These calculated values have been blurred a little, so none is exact.

Density functional theory with approximate DFT (r2SCAN) puts the energy on the substitutional site in the first atomic layer of Ge relative to the main interface site for lead replacing germanium or silicon at the interface of Si0.5Ge0.5 grown on (001)-oriented germanium (at a coverage of 1.55 × 10¹⁴ atoms cm⁻²) (remark: the alloy is an ordered stand-in) at 0.05 eV.
Using approximate hybrid DFT (HSE06), we find that the E(Ge site, 2nd atomic layer of Ge) − E(main interface site) for Zn in place of Ge or Si at the interface of Ge on Si(110) (1.59×10¹⁴ per cm²) is -0.03 eV.
Estimated dopant energy on the N lattice site in the second GaN atomic layer from the interface, relative to the primary interface site for Sb replacing N at the interface between Al0.25Ga0.75N and the GaN(0001) substrate (at a coverage of 2.85 × 10¹⁴ atoms cm⁻²) (approximate hybrid DFT (HSE06)): -0.02 eV.
In this work, the energy difference ΔE (In site in the bulk-like region of InP minus main interfacial site) for Mg incorporated on Ga or In sites at the In0.5Ga0.5As/InP(001) heterojunction interface (at a coverage of 1.43 × 10¹⁴ atoms cm⁻²) at the approximate DFT (r2SCAN) level is about 0.11 eV.
The dopant energy on the P lattice site in the second InP atomic layer from the interface, relative to the primary interface site obtained with approximate hybrid DFT (HSE06) for Bi in place of As or P at the interface of In0.5Al0.5As on InP(001) (1.43×10¹⁴ per cm²) is -0.01 eV.
The approximate hybrid DFT (HSE06) prediction for the site energy w.r.t. the main interface site (substitutional, bulk-like Si) of the Si/Si0.75Ge0.25(001) heterostructure with Mg replacing an interfacial Ge or Si atom (at a coverage of 1.66 × 10¹⁴ atoms cm⁻²) (remark: the alloy is an ordered stand-in) is about 0.3 eV.
Entry for antimony replacing germanium or silicon at the interface of Si0.5Ge0.5 grown on (001)-oriented germanium (at a coverage of 1.55 × 10¹⁴ atoms cm⁻²) (remark: the alloy is an ordered stand-in): approximate DFT (r2SCAN) dopant energy on the Ge lattice site in the second Si0.5Ge0.5 atomic layer from the interface, relative to the primary interface site = -0.05 eV.
Turning to Mn incorporated on Al or In sites at the In0.5Al0.5As/InP(001) heterojunction interface (at a coverage of 1.43 × 10¹⁴ atoms cm⁻²), the approximate hybrid DFT (HSE06) ΔE vs. main interface site (In site, 3rd atomic layer of InP) amounts to -0.02 eV.
The approximate hybrid DFT (HSE06) value of the energy difference ΔE (In site in the bulk-like region of In0.5Ga0.5As minus main interfacial site) for Si in place of Ga or In at the interface of In0.5Ga0.5As on InP(001) (1.43×10¹⁴ per cm²) (remark: another sort of site lies lower) is about -0.08 eV.
Approximate hybrid DFT (HSE06) energy difference ΔE (Al site in the bulk-like region of In0.5Al0.5As minus main interfacial site) for Fe incorporated on Al or In sites at the In0.5Al0.5As/InP(001) heterojunction interface (at a coverage of 1.43 × 10¹⁴ atoms cm⁻²): about 0.12 eV.
Checked the approximate DFT (r2SCAN) substitutional impurity energy in the fifth atomic plane of silicon, referenced to the principal interfacial site for substitutional Sb on Ge or Si sites at the Ge/Si(110) interface (at a coverage of 1.59 × 10¹⁴ atoms cm⁻²) and got about 0.01 eV.
